Estimates from a network trained on simulations (not first-principles results):

Calculations on the La₀.₅Bi₀.₅Al₀.₅Sc₀.₅O₃/KNbO₃ interface on a (001) CaTiO₃ substrate with an ML model of a dielectric-dependent hybrid with spin–orbit coupling (remark: this method failed a lab check) yield a conduction-band edge of KNbO₃ above that of La₀.₅Bi₀.₅Al₀.₅Sc₀.₅O₃ of -1.77 eV. With ML-r2SCAN+rVV10, we obtain for Li4SiTe3 (space group I4/mmm) a B0 of 34.7 GPa. Calculations on the BaAgP(10-12)/perovskite CaSnO₃(010) interface with ML-r2SCAN+rVV10 with HSE06 band edges yield a valence-band edge of BaAgP above that of CaSnO₃ of 3.51 eV. With ML-r2SCAN+rVV10 with HSE06 band edges, we obtain for the cubic CdS(110)/Ag₂ZnSiS₄(010) interface a valence-band edge of CdS above that of Ag₂ZnSiS₄ of -0.15 eV. Calculations on Bi₂SiS₅ (space group C2/c) with ML-r2SCAN yield an average linear thermal expansion coefficient at 300 K of 16.4 ×10⁻⁶ K⁻¹. Calculations on a-ZrO₂ with a Mo₃Ca metal gate with ML-r2SCAN (remark: a learned potential made the glass) yield a work per unit area to separate the interface without relaxation of 2.91 J m⁻². Calculations on an amorphous SiO₂/HfO₂ stack with an oxide layer whose cations are 75% silver and 25% thallium with ML-r2SCAN (remark: a learned potential made the glass; this method failed a lab check; the HfO2 is largely crystalline) yield a threshold voltage shift of -0.967 V. Calculations on AuGaZrO₄ (space group P31m) with ML-HSE06 yield an estimated bandgap of 1.59 eV. Calculations on CsIn₃(SeO₃)₂F₆ (space group P6₃mc) with ML-r2SCAN (remark: without LO-TO splitting) yield a highest optical phonon frequency at Γ of 852 cm-1. Calculations on a-ZrO₂ with a Mo₃Ag metal gate with ML-r2SCAN (remark: a learned potential made the glass; this method failed a lab check) yield an effective gate work function φm,eff of 3.98 eV. With ML-r2SCAN, we obtain for an amorphous SiO₂/HfO₂ stack with an oxide layer whose cations are 50% bismuth and 50% rubidium (remark: a learned potential made the glass; this method failed a lab check; the HfO2 is largely crystalline) a threshold voltage shift of -1.466 V. With ML-r2SCAN, we obtain for Y2CBi (space group R-3m) a B0 of 82 GPa. Calculations on amorphous Ga0.6Al0.4O1.5 on 4H-SiC with ML-r2SCAN with hybrid band edges (remark: a learned potential made the glass; this method failed a lab check) yield a conduction band discontinuity (barrier for electrons) of -0.46 eV. With ML-r2SCAN+rVV10, we obtain for DyFeGe₃BC₃ (space group R3m) a shear modulus of elasticity of 90 GPa. Calculations on Im-3m Fe(110) on I-42d CuInS2(101) with ML-r2SCAN+rVV10 (remark: this method failed a lab check) yield an interface separation energy of 2.25 J m⁻². Calculations on interstitial nitrogen in Ca₂VN₃ (space group C2/c) with ML-HSE06 (remark: further charges may be stable) yield an E(0/+) - E_VBM of 0.94 eV. Calculations on the (001) La₆Rh₂C surface (space group P4/mmm) with an ML model of the study of adsorption in HSE06 (starting from r2SCAN's structures) yield a ΔE_H* (HSE06) of -0.81 eV. Calculations on amorphous Si–Sc–Mg–O–N (26.7 at.% Si, 5.6 at.% Sc, 5.3 at.% Mg, 53.1 at.% O and 9.4 at.% N) with an ML model of a learned potential yield a density ρ of 2.65 g cm⁻³. With ML-r2SCAN, we obtain for CaLu2O4 (space group Fd-3m) a total (electronic + ionic) dielectric constant of 12.7. With ML-r2SCAN, we obtain for Na₂Te₅ (space group Pnma) an ε_inf of 12.2. Calculations on amorphous Fe73Li15Lu12 oxide with ML-r2SCAN+rVV10 (remark: a learned potential made the glass) yield a Young's modulus of elasticity of 98 GPa. With ML-r2SCAN+rVV10, we obtain for Sr8Bi5Se (space group I-4) a B0 of 33.2 GPa. Calculations on Sc in W at 750 K with ML-r2SCAN yield a free energy of grain boundary segregation of -0.70 eV. Calculations on N on O's site in FrRbSnO3 (space group C2/c) with ML-r2SCAN with HSE06 band edges (remark: further charges may be stable) yield an E(-/0) - E_VBM of 2.35 eV. Calculations on a TiSi₂(111) (Fddd)/SrTiN₂(001) stack with ML-r2SCAN+rVV10 with HSE06 band edges (remark: this method failed a lab check) yield an n-type SBH of 0.33 eV. With ML-HSE06 with spin–orbit coupling, we obtain for In0.3125Ga0.6875As/GaAs0.4375Sb0.5625 on GaAs(001) (remark: this method failed a lab check) a valence-band edge of In₀.₃₁₂₅Ga₀.₆₈₇₅As above that of GaAs₀.₄₃₇₅Sb₀.₅₆₂₅ of -0.59 eV. Calculations on AgBe₃AlO₅ (space group R-3m) with ML-r2SCAN yield a B0 of 200 GPa. With ML-r2SCAN, we obtain for the (100) Si₂TiO₆ surface (space group P2₁/c) a valence band maximum below the vacuum level of 8.44 eV. With ML-r2SCAN, we obtain for Li₂CaSn₄ (space group I4/mmm) a Drude plasma energy ħΩ_p of 5.61 eV. Calculations on amorphous Al–Hf–Nb–O (19.8 at.% Al, 8.1 at.% Hf, 7.4 at.% Nb and 64.6 at.% O) with ML-r2SCAN with HSE06's shift (remark: a learned potential made the glass; this method failed a lab check) yield an estimated Tauc bandgap Eg of 4.43 eV. Calculations on Mg3VCuPd3 (space group P2) with ML-r2SCAN yield an estimated bandgap of 0.00 eV. With ML-r2SCAN+U, we obtain for YCd3BPtO8 (space group P-1) (at 300 K) a lattice thermal conductivity κ_pure of isotopically pure material of 3.4 W/mK.